According to ML-r2SCAN with HSE06's shift, arsenic-antimony-selenium glass (21 at.% As, 26 at.% Sb and 53 at.% Se) (remark: a learned potential made the glass; this method failed a lab check) has an estimated Eg (Tauc) of 1.3 eV.
According to ML-DFT (r2SCAN), tetragonal ordered Ge0.5Si0.5S2 [#82] has a hole effective mass of 1.6 m_0.
At the ML-r2SCAN with hybrid band edges level, AlYO3 deposited on 1L-MoS2 (remark: a learned potential made the glass; this method failed a lab check) shows a conduction band offset (insulator relative to the semiconductor) of 3.1 eV.
At the ML-r2SCAN+rVV10 level, a neutral Ac vacancy in Nd4PmAc3Se8 [R-3m] (Ac-rich) shows a formation energy E_f of 1.5 eV.